Estimated by a model fitted to DFT

Crystal	Functional	Remark	W_sep [J/m2]
film of orthorhombic ScGe (001) on trigonal AgScSe2 (10-10)	ML-r2SCAN+rVV10	this method failed a lab check: work of separation	1.24
film of α-Al (111) on hexagonal LaGa2 (0001)	ML-r2SCAN+rVV10	-	2.12
film of hexagonal Ti2AlC (0001) on cubic ZrRh3 (111)	ML-r2SCAN+rVV10	-	4.92
film of rhombohedral RbTmS2 (0001) on orthorhombic Sr2PdO3 (001)	ML-r2SCAN+rVV10	-	0.31
film of monoclinic InTaO4 (010) on triclinic CaGe2O5 (010)	ML-r2SCAN+rVV10	-	1.1
film of hexagonal Hf5Si3 (10-10) on tetragonal Ga2Te5 (101)	ML-r2SCAN+rVV10	this method failed a lab check: work of separation	2.73
film of trigonal Ni2In3 (10-10) on α-Ta (110)	ML-r2SCAN+rVV10	-	3.59
film of hexagonal YCu5 (10-10) on cubic ZrIr3 (100)	ML-r2SCAN+rVV10	-	4.6